Estimated by a model fitted to DFT

| formula | method | separation work [J/m²] |
|---|---|---|
| Cu₂GeTe₃(121) (Imm2) on top of Al(100) (Fm3̄m) | ML-r2SCAN+rVV10 | 1.12 |
| RuTe₂(111) (Pa3̄) on top of MgAl₂C₂(0001) (P3̄m1) | ML-r2SCAN+rVV10 | 0.98 |
| P-6m2 WN(10-10) on R3m NiS(11-20) | ML-r2SCAN+rVV10 | 0.96 |
| HoMg(110) (Pm3̄m) on top of TiIr₃(100) (Pm3̄m) | ML-r2SCAN+rVV10 | 4.33 |